Surrogate-model predictions

We ran ML-estimated r2SCAN+rVV10 on Cu3Au-type PaIr3(100) grown on fcc Pd(111) and found that its work of separation is 4.52 J/m².
We ran ML-estimated r2SCAN+rVV10 on tetragonal MoO2(001) grown on cubic FeRh(100) and found that its work of separation is 3.19 J/m².